Surrogate-model predictions for materials that may not exist

| Compound | Method | Result |
|---|---|---|
| Ba3As2O8 (0001) on SrZnO2 (101) | ML-r2SCAN+rVV10 with HSE06 band edges | barrier height for holes going from Ba3As2O8 to SrZnO2 -1.44 eV |
| PbS (100) on RbLaS2 (0001) | ML-r2SCAN+rVV10 with HSE06 band edges | barrier height for holes going from PbS to RbLaS2 -0.66 eV |